Machine-learning estimates, not calculations

compound; theory; remark; work of separation [J/m²]
film of tetragonal Sn(110) on cubic MgAu(111); surrogate r2SCAN+rVV10; -; 1.59
film of cubic ScN(100) on tetragonal Y2Ge2O7(001); surrogate r2SCAN+rVV10; -; 1.22
film of rhombohedral PdCoO2(01-12) on orthorhombic Pt2Ge3(100); surrogate r2SCAN+rVV10; -; 2.11
film of tetragonal WSi2(001) on monoclinic Nb2Se(001); surrogate r2SCAN+rVV10; -; 1.87
film of cubic HfN(100) on cubic BaNbO3(110); surrogate r2SCAN+rVV10; -; 1.62
film of tetragonal Mo2N(001) on orthorhombic TaB(001); surrogate r2SCAN+rVV10; -; 4.4
film of cubic TiRe(111) on rhombohedral NaLuS2(10-14); surrogate r2SCAN+rVV10; this method failed a lab check: work of separation; 1.65
Mo(110) on B-ended AlB2(0001) (aluminium diboride structure); surrogate r2SCAN+rVV10; this method has passed no lab check, and failed one on pairs that react; 5.01